crystal	symmetry	case	functional	remark	result
R-3c Cr2O3(0001) on P3221 SiO2(10-11), fit 2	-	-	ML-r2SCAN+rVV10 with HSE06 band edges	-	band offset VBM(Cr$_{2}$O$_{3}$) − VBM(SiO$_{2}$) 1.96 eV
KLaTi$_{2}$Si$_{2}$O$_{10}$(010) slab	Pna2$_{1}$, orthorhombic	-	ML-r²SCAN	-	IP 5.90 eV
RbHoSe$_{2}$(10$\bar{1}$4) [R$\bar{3}$m] with a BaSrTi$_{2}$O$_{6}$(100) [I4mm] [perovskite (110)] overlayer	-	-	ML-r2SCAN+rVV10 with HSE06 band edges	4f levels left out	band offset VBM(BaSrTi$_{2}$O$_{6}$) − VBM(RbHoSe$_{2}$) -2.47 eV
a-(SiO$_{2}$)$_{0.802}$(Y$_{2}$O$_{3}$)$_{0.12}$(B$_{2}$O$_{3}$)$_{0.078}$	-	-	ML-r2SCAN+rVV10	a learned potential made the glass	elastic modulus 66 GPa
2L-TaFeTe$_{3}$	-	-	ML-r2SCAN+rVV10	this method failed a lab check	separation energy per unit area 0.334 J/m2
Al$_{3}$Sc(111) bonded to β-silicon nitride-structured Si$_{3}$N$_{4}$(10$\bar{1}$0)	-	-	ML-r2SCAN+rVV10 with HSE06 band edges	-	Schottky barrier to the conduction band 3.07 eV
Ba$_{2}$BiInSe$_{5}$	Cmc2$_{1}$, orthorhombic	Mn on the In site ($\mathrm{Mn_{In}}$), optimal growth conditions for forming the defect	ML-r2SCAN+rVV10 with HSE06 band edges	further charges may be stable	ΔH$_{f}$ (E$_{F}$ = E$_{VBM}$ + E$_{g}$/2) -0.05 eV
a-(HfO$_{2}$)$_{0.942}$(Ta$_{2}$O$_{5}$)$_{0.058}$	-	-	ML-r²SCAN	a learned potential made the glass	dielectric constant κ (static) 19.4
NiAl(110) bonded to NaF(110)	-	-	ML-r2SCAN+rVV10 with HSE06 band edges	-	Schottky barrier to the conduction band 2.53 eV
RhPd$_{3}$Si$_{8}$	Pm$\bar{3}$m, cubic	-	ML-r²SCAN	-	bulk modulus B 152 GPa
GdTiSb$_{2}$(10$\bar{1}$0) slab	P3$_{1}$12, trigonal	-	ML-r²SCAN	-	WF 4.30 eV
InRuSbO$_{6}$(10$\bar{1}$0) slab	P$\bar{3}$1c, trigonal	from the bulk band edges	ML-HSE06	-	IP 6.55 eV